monoclinic Sn$_2$Ge (211) surface in C2/m, No. 12 / ML-r2SCAN / work function: 4.5 eV
Ba2SrAl2C9N16 in P212121 / ML-r2SCAN (remark: without LO-TO splitting) / top optical phonon: 2338 cm-1
TiN (100)/Sr$_3$GaN$_3$ (0001) Schottky contact / ML-r2SCAN+rVV10 with HSE06 band edges (remark: this method failed a lab check) / electron barrier: -0.6 eV
Sr2SO5 in I4mm / ML-r2SCAN+rVV10 / shear modulus: 30 GPa